{"compound": "CaTc2Ge2", "space_group": "C2/m", "system": "(001) surface", "method": "ML-DFT-PBEsol", "workfunction [eV]": 3.1}
{"compound": "RaCaHgSe₃", "space_group": "Cmcm", "method": "ML-r2SCAN+rVV10", "remark": "without LO-TO splitting", "highest phonon wavenumber at q = 0 (without LO–TO splitting) [cm⁻¹]": 215}
{"compound": "Cu₃Si₃RhO₉", "space_group": "P2/m", "method": "ML-DFT-r2SCAN", "ΔEf [eV per atom]": -1.9}
{"compound": "La₂V₆Zr", "space_group": "P6/mmm", "method": "ML-DFT-r2SCAN", "ΔEf [eV per atom]": 0.2}